Machine-learning estimates, not calculations

Within ML-estimated r2SCAN+rVV10, P63mc Ru7B3(11-20) on P-4m2 HgCdTe2(100) [zincblende (110)] (remark: this method failed a lab check: work of separation) is found to have an interface separation energy of 2.1 J/m2.
In(101) bonded to Pt-terminated PtCoO₂(0001) was studied in ML-estimated r2SCAN+rVV10 (remark: this method has passed no lab check, and failed one on pairs that react), where its work of interfacial separation per unit area equals 4.1 J/m2.